# Output of a DFT surrogate for possibly hypothetical materials (not calculations)

Task: estimate the ML-r2SCAN+rVV10 with HSE06 band edges result for an orthorhombic SrGd2O4 (001)/cubic Na2Te (110) junction (remark: 4f levels left out).
Answer: band offset CBM(film) − CBM(substrate) 1.1 eV

Q: What does ML-r2SCAN+rVV10 with HSE06 band edges give for a tetragonal MgF2 (110)/tetragonal CdGeAs2 (100) junction?
A: The band offset CBM(film) − CBM(substrate) is 2.8 eV.

Task: estimate the ML-r2SCAN+rVV10 with HSE06 band edges result for Fm-3m MgS(100) on Fd-3m Si(100), fit 3.
Answer: band offset CBM(film) − CBM(substrate) 0.5 eV

Q: What does ML-r2SCAN+rVV10 with HSE06 band edges give for a cubic NaBr (100)/ScGaP2 (001) (P-4m2) [zincblende (100)] junction, fit 2?
A: The band offset CBM(film) − CBM(substrate) is 0.9 eV.